Approximate values from a learned model for known or invented materials (not first-principles results).

crystal	space group	system	theory	remark	result
P in Cu at 550 K	-	-	ML-r2SCAN meta-GGA	-	free energy of segregation to grain boundaries -0.87 eV
SrSbO₂F	P2₁/m, #11	at T = 300 K	ML-r2SCAN meta-GGA	-	isotopically pure lattice thermal conductivity 2.58 W/(m K)
TaAl₂Ge	I4/mmm, #139	-	ML-r2SCAN, quasi-harmonic to first order	-	mean linear thermal expansion at 300 K by r2SCAN 11.5 10⁻⁶/K
Pd₃AgAs₄	P6₃/mmc, #194	-	ML-r2SCAN meta-GGA	-	shear modulus 22.6 GPa
amorphous Ti–Sc (91 at.% Ti and 9 at.% Sc)	-	-	ML-r2SCAN meta-GGA	a learned potential made the glass	density 4.40 g/cm³
amorphous SiMgON (31.4 at.% Si, 6 at.% Mg, 50.1 at.% O and 12.5 at.% N)	-	-	ML-r2SCAN with HSE06's shift	a learned potential made the glass; this method failed a lab check	predicted Tauc gap 5.79 eV
(101)-oriented ZrNiRu surface	Imma, #74	-	ML-RPBE	-	adsorption energy of H by RPBE -0.71 eV
Rb₃Mn₂Cl₇	I4/mmm, #139	-	ML-r2SCAN+U+rVV10 and HSE06	-	static dielectric constant 7.9
Pm-3m ScAl3(111) on Pca21 Bi2MoO6(120)	-	-	ML-r2SCAN+rVV10	this method failed a lab check	work of separation 1.83 J/m²
TiNbSe₄ (2L)	-	-	ML-r2SCAN+rVV10	this method failed a lab check	work of separation 0.356 J/m²
amorphous Sb–Te–S (17 at.% Sb, 34 at.% Te and 49 at.% S)	-	-	ML-r2SCAN+rVV10	a learned potential made the glass	Young's modulus 18.7 GPa
Cs₂TiCl₄F₂	I4₁/amd, #141	-	ML-r2SCAN+rVV10	-	hole mass 2.19 m_e
Pd2PtAs	Pnma	(112) surface	ML-r2SCAN meta-GGA	-	surface energy 1.12 J/m2
CsCuTe	Cmcm, #63	V_{Te}	ML-DD-RSH-CAM	further charges may be stable	transition level above valence band (+1/0) 1.15 eV
EuAg2SnS4	I222	-	ML-HSE06 hybrid DFT	-	electronic permittivity 6.24
MnScAlO4	Pnma	Mn migration by the vacancy mechanism, charge: 2, path: the easiest	ML-r2SCAN+U on a learned potential's paths	-	migration barrier 1.00 eV